Within ML-r2SCAN, Ag4 Cu1 Ir3 (C2/m, #12) is found to have a plasma frequency of 4.84 eV. Within ML-r2SCAN, La1 Mg2 Pt2 (I4/mmm, #139) is found to have a plasma frequency of 4.94 eV.